# Output of a DFT surrogate for known or invented materials (not simulated directly)

In₀.₁₂₅Ga₀.₈₇₅As₀.₆₂₅P₀.₃₇₅/Al₀.₅Ga₀.₅As heterojunction, pseudomorphic on AlP(001) by ML-HSE06 with spin–orbit coupling (remark: this method failed a lab check) → hole barrier from the first layer into the second 0.13 eV
Mg₂La/diamond(100) by ML-r²SCAN with HSE06 band edges (remark: this method failed a lab check) → electron barrier 4.35 eV
Ni₈RhPt₂ in #26 by ML-r2SCAN → energy of formation -0.03 eV/atom
SiS₂(100) with a NbTe₂(201̄) overlayer by ML-r²SCAN+rVV10 with HSE06 band edges (remark: this method failed a lab check) → electron barrier 1.89 eV
KGeBr₂Cl in #8 by ML-HSE06 → predicted band gap 1.52 eV
SrAg₂Se₂ in #141 by ML-HSE06 → predicted band gap 2.67 eV
Sn(100) in contact with corundum-type In₂O₃(0001) by ML-r²SCAN+rVV10 with HSE06 band edges → electron barrier -0.49 eV
TeO₂ (tellurium dioxide) in #19, F incorporated on the O sublattice by ML-HSE06 (remark: further charges may be stable) → transition level above valence band (+1/0) 3.04 eV